{"formula": "SrMgB2Au", "sg": "F-43m, no. 216", "xc": "ML-DFT (r2SCAN)", "resistivity at 300 K [μΩ cm]": 29.7}
{"formula": "Sb3NbO6", "sg": "P-1, no. 2", "case": "(001) slab", "xc": "ML-DFT (r2SCAN)", "surface energy [J/m²]": 0.12}
{"formula": "I41md NbP(001) on P-3m1 ZrSe2(0001)", "xc": "ML-r2SCAN+rVV10", "remark": "this method failed a lab check", "work of separation [J/m²]": 2.03}
{"formula": "Sc12SbMo6Au8S3", "sg": "I-42m, no. 121", "xc": "ML-DFT (r2SCAN)", "shear modulus [GPa]": 54}